Properties predicted by machine learning for possibly hypothetical materials:

Li(110)/LaSF(001) was studied in ML-r2SCAN+rVV10 (remark: this method failed a lab check), where its W_sep equals 1.0 J/m².

Within ML-r2SCAN+rVV10, V(100)/Ca3Ti2O7(100) (remark: this method failed a lab check) is found to have a W_sep of 2.1 J/m².